Machine-learning estimates for materials that may not exist:

[ML-DFT (r2SCAN)] ScZnAs2I3Cl2 (space group P-1): hole mass = 1.09 m_e
[ML-r²SCAN with HSE06's shift] niobium aluminum titanium oxide glass (Al/(Nb+Al+Ti) = 0.35, Ti/(Nb+Al+Ti) = 0.24) (remark: a learned potential made the glass; this method failed a lab check): predicted Tauc gap = 4.22 eV
[ML-DFT (r2SCAN)] Pt3La on amorphous SiO2 (remark: a learned potential made the glass): unrelaxed work of separation = 1.22 J/m²
[ML-r²SCAN with HSE06 band edges] Bi6SeO12 (space group R-3), N substitutional on O (remark: further charges may be stable): transition level above valence band (0/-1) = 1.29 eV
[ML-DFT (r2SCAN)] AgCuMnSiTe4 (space group I-4), neutral Cu-site vacancy, Cu-rich limit: formation energy = 0.20 eV
[ML-r²SCAN+rVV10 with HSE06 band edges] MgInAsS (space group R3m), Mg on the In site, under the most favorable growth conditions for the defect (remark: further charges may be stable): formation energy with Fermi level in mid gap = 0.72 eV
[ML-HSE06 + SOC] junction between In0.9375Ga0.0625As0.875P0.125 and Ga0.25In0.75As, pseudomorphic on GaAs(110) (remark: this method failed a lab check): hole barrier from the first layer into the second = 0.01 eV
[ML-DFT (r2SCAN)] Hf3Sc12Mn2Co (space group P-3): plasma frequency = 1.46 eV
[ML-DFT (r2SCAN)] amorphous SiO2/HfO2 with a mixed-oxide dipole layer (50% Mo, 50% Yb, 10.9×10¹⁴ cations/cm²) (remark: a learned potential made the glass; this method failed a lab check; the HfO2 is largely crystalline): threshold shift = -0.122 V
[ML-DFT (r2SCAN)] Sr2Y2Se5 (space group Pnma), (012) surface: surface energy = 0.63 J/m2
[ML-DFT (r2SCAN)] fcc Au, dilute Si dopant: heat of solution from its element = 0.98 eV
[ML-DFT (r2SCAN)] PrMoO4Br (space group P-1), (01-1) surface plane (remark: 4f levels left out): ionization energy = 7.49 eV